# Values estimated by a neural network

ML-DFT (r2SCAN) run on rhombohedral Ga2 In1 Si1 [R-3m, rhombohedral] finished: imaginary part of the interband dielectric function at 0.75 eV = 51
ML-DFT (r2SCAN) run on monoclinic Al5 Hf1 N4 [C2/m, monoclinic] finished: imaginary part of the interband dielectric function at 0.75 eV = 17